Surrogate-model predictions

- ZrO2 (space group P42/nmc), interstitial Se diffusion, tetragonal, charge +6: surrogate r2SCAN migration barrier 2.88 eV